* F-43m GaSb(110) on Pnma Mg2SiO4(100): ML-r2SCAN+rVV10 (remark: this method failed a lab check) work of separation 0.43 J/m2
* P4/mmm NbRu(101)/Pnma K2SO4(001): ML-r2SCAN+rVV10 (remark: this method failed a lab check) work of separation 0.58 J/m2
* Fm-3m LaSe(100)/Pnma SnS(100): ML-r2SCAN+rVV10 (remark: this method failed a lab check) work of separation 0.84 J/m2
* Pm-3n Nb3Pt(110)/Fd-3m Th2C(110): ML-r2SCAN+rVV10 (remark: this method failed a lab check) work of separation 3.74 J/m2